Approximate values from a learned model for known or invented materials (not simulated directly).

| Compound | Method | Shortest nearest-neighbor distance across the interface [Å] |
|---|---|---|
| wurtz-stannite Cu2HgSiS4(010) on top of rhombohedral RbTmS2(10-14) | ML-r2SCAN+rVV10 | 2.23 |
| Fm-3m NaBr(100) on P42/mnm FeF2(001) | ML-r2SCAN+rVV10 | 2.43 |
| P21/m HfTe3(001) on Pnma Co2Si(001) | ML-r2SCAN+rVV10 | 2.47 |
| cubic TiC(100) on top of tetragonal ScVO4(101) | ML-r2SCAN+rVV10 | 2.09 |